Surrogate-model predictions

Task: estimate the ML-r²SCAN+rVV10 result for a film of cubic triiron silicide (111) on hexagonal Ta3AlC2(0001).
Answer: interfacial work of separation 4.61 J/m^2